Approximate values from a learned model for materials that may not exist.

According to ML-DFT-r2SCAN, LaMn8Cr3B8 (space group I4/mmm) has a mean sound speed of 4.79 km/s.
According to ML-DFT-r2SCAN, Ni21Au2Si6 (space group Fm-3m) has a mean sound speed of 3.15 km/s.
At the ML-r2SCAN+U level, CuCa₃(PO₄)₄ (space group Pm, no. 6) shows a mean sound speed of 3.37 km/s.
According to ML-DFT-r2SCAN, YCuZnV₂ (space group P3m1, no. 156) has a mean sound speed of 2.87 km/s.